Output of a DFT surrogate for possibly hypothetical materials (not simulated directly)

According to ML-r2SCAN, GeZrO4(102) (space group P21212, #18) has an ionization energy of 7.45 eV. At the ML-r²SCAN+U level, AlPWO7(100) (space group Pnma, #62) shows an ionization energy of 8.70 eV. At the ML-r2SCAN level, the (010) surface of K2SeS4 (space group C2/c) shows an ionization energy of 4.52 eV. According to ML-r2SCAN, a (100)-oriented surface of hafnium tin oxide (HfSnO4) (space group Cmmm, #65) has an ionization energy of 7.52 eV. At the ML-r2SCAN level, Sn3Mg7As5P5(001) (space group Pm, #6) shows an ionization energy of 4.45 eV. At the ML-r²SCAN+U+rVV10 level, the (0001) surface of Cr9O14 (space group R32) shows an ionization energy of 5.05 eV. According to ML-r2SCAN, PbLiIO6(0001) (space group P312, #149) has an ionization energy of 8.08 eV. At the ML-r²SCAN+rVV10 level, the (01-15) surface of LiSbTe2 (space group R-3m) shows an ionization energy of 4.73 eV.